Surrogate-model predictions

Compound & Functional & Remark & Result \\
\hline
film of Li3P(0001) (P6_3/mmc) on WSe2(0001) (P6_3/mmc) & ML-predicted r2SCAN+rVV10 & - & work of separation per unit area 0.37 J m⁻² \\
film of Mo2C(111) (Pbcn) on MoSi2(001) (I4/mmm) & ML-predicted r2SCAN+rVV10 & - & work of separation per unit area 4.1 J m⁻² \\
P63/mmc Pt2B(0001) on Fm-3m CaSe(100) & ML-predicted r2SCAN+rVV10 & this method failed a lab check: work of separation & work of separation per unit area 1.28 J m⁻² \\
VSi-terminated V3Si(001) (A15 type) with a Cu(111) overlayer & ML-predicted r2SCAN+rVV10 & this method has passed no lab check, and failed one on pairs that react & interface separation energy 3.62 J m⁻² \\
film of SrPd2(110) (Fd-3m) on LaRu2(100) (Fd-3m) & ML-predicted r2SCAN+rVV10 & - & work of separation per unit area 2.64 J m⁻² \\
Fm-3m Ag(110) on R-3m PtCoO2(01-12) & ML-predicted r2SCAN+rVV10 & - & work of separation per unit area 1.64 J m⁻² \\
film of YSi2(001) (I4_1/amd) on Ni3Sn4(001) (C2/m) & ML-predicted r2SCAN+rVV10 & - & work of separation per unit area 2.27 J m⁻² \\
film of NiSb(10-11) (P6_3/mmc) on Cu(110) (Fm-3m) & ML-predicted r2SCAN+rVV10 & - & work of separation per unit area 3 J m⁻² \\
P21/c Pd7Se2(100) on Pnma NiSi(011) & ML-predicted r2SCAN+rVV10 & - & work of separation per unit area 3.45 J m⁻² \\
I4/mmm Ba2HfS4(001) on I-42d SiO2(100) & ML-predicted r2SCAN+rVV10 & - & work of separation per unit area 1.66 J m⁻² \\
Pm-3m RuAl(100) on P3121 BeF2(10-11) & ML-predicted r2SCAN+rVV10 & this method failed a lab check: work of separation & work of separation per unit area 0.9 J m⁻² \\
film of HfMo2(100) (Fd-3m) on HfSe3(10-1) (P2_1/m) & ML-predicted r2SCAN+rVV10 & this method failed a lab check: work of separation & work of separation per unit area 3.4 J m⁻² \\
film of LaSn3(110) (Pm-3m) on MoP(10-10) (P-6m2) & ML-predicted r2SCAN+rVV10 & - & work of separation per unit area 1.94 J m⁻² \\
film of Ti8C5(01-12) (R-3m) on IrO2(110) (P4_2/mnm) & ML-predicted r2SCAN+rVV10 & - & work of separation per unit area 5.94 J m⁻² \\
I4/m Ti5Te4(110) on Pnnm Bi2O2S(021) & ML-predicted r2SCAN+rVV10 & this method failed a lab check: work of separation & work of separation per unit area 0.79 J m⁻² \\
film of VIr3(100) (Pm-3m) on Ti3SiC2(0001) (P6_3/mmc) & ML-predicted r2SCAN+rVV10 & - & work of separation per unit area 6.3 J m⁻² \\